Estimates for ideal, clean interfaces

[surrogate r²SCAN+rVV10] Fm-3m TiC(100) on P63/mcm Y5Ge3(10-10): work of separation = 2.13 J/m²
[surrogate r²SCAN+rVV10] Ce(001) on IrO2(110) (rutile structure) (remark: this method has passed no lab check, and failed one on pairs that react): work of separation = 5.55 J/m²